| compound | space group | case | functional | remark | result |
|---|---|---|---|---|---|
| SrCrO3 (strontium chromite) | R-3, #148 | (0001) facet | ML-r2SCAN | - | surface energy 0.75 J/m2 |
| AlAs/In0.625Al0.3125Ga0.0625P on GaAs(001) | - | - | ML-HSE06 + spin-orbit coupling | this method failed a lab check | hole barrier from the first layer into the second 0.05 eV |
| BaCaTaBi5O12 | P21, #4 | (101) facet | ML-r2SCAN | - | ionization energy 4.99 eV |
| Cu2MgSnTe3S | Cm, #8 | (Cu_Mg + Mg_Cu) defect complex, charge: 0 | ML-r²SCAN+rVV10 | - | energy to exchange two nearby atoms 0.09 eV |
| Ru2V2Zn | I4/mmm, #139 | - | ML-r2SCAN | - | bulk modulus 218 GPa |
| a-Hf–Si–O–N (32.8 at.% Hf, 2.9 at.% Si, 50.2 at.% O and 14.1 at.% N) | - | - | ML-r²SCAN with HSE06's shift | a learned potential made the glass; this method failed a lab check | predicted Tauc gap 3.97 eV |
| HfNi2Pt | Cmcm, #63 | (110) facet | ML-r2SCAN | - | work function 4.54 eV |
| LiTaAl2 | P4/mmm, #123 | (111) facet | ML-r2SCAN | - | surface energy 1.62 J/m2 |
| KGaAl4O2N4 | I-4m2, #119 | - | ML-HSE06 | - | predicted band gap 4.60 eV |
| Al (aluminum) | - | dilute Bi dopant | ML-r2SCAN | - | heat of solution from its element 1.92 eV |
| Ga(010) on LaOBr(001) (matlockite structure) | - | - | ML-r²SCAN+rVV10 with HSE06 band edges | - | electron barrier 1.90 eV |
| cubic rubidium hydride (100) deposited on cubic boron phosphide (110) | - | - | ML-r²SCAN+rVV10 with HSE06 band edges | - | valence offset (film less substrate) 0.68 eV |